BiAgCaF6 (P42nm) | ML-r2SCAN meta-GGA | single-crystal elastic constant C12 63 GPa
SrCa6 (P4/nbm) | ML-r2SCAN meta-GGA | single-crystal elastic constant C12 11 GPa
LiZr₃O₃N₃H₃F (R3m, #160) | ML-r2SCAN+rVV10 | single-crystal elastic constant C12 78 GPa
TiV₂Pd₉ (P4/mmm, #123) | ML-r2SCAN meta-GGA | single-crystal elastic constant C12 153 GPa
Mg₃Ge₃Te₈P₆Se₁₆ (C2/c, #15) | ML-r2SCAN+rVV10 | single-crystal elastic constant C12 12 GPa
Ti₈O₂₁ (P1̄, #2) | ML-r2SCAN+U | single-crystal elastic constant C12 77 GPa
LiTiHfSe₄ (Imma, #74) | ML-r2SCAN meta-GGA | single-crystal elastic constant C12 29 GPa
Be(BiH₃)₂Cl₂ (C2/m, #12) | ML-r2SCAN+U+rVV10 | single-crystal elastic constant C12 14 GPa
Y2RuTiTe5 (Cmc21) | ML-r2SCAN meta-GGA | single-crystal elastic constant C12 36 GPa
Al₆Fe₅S₃O₂₄ (P1, #1) | ML-r2SCAN+U | single-crystal elastic constant C12 82 GPa
CaLa₃Ti₄Si₆Ge₂Pd₄ (P3, #143) | ML-r2SCAN meta-GGA | single-crystal elastic constant C12 75 GPa
Ca₃Mn₂Cu₇ (R3̄m, #166) | ML-r2SCAN meta-GGA | single-crystal elastic constant C12 54 GPa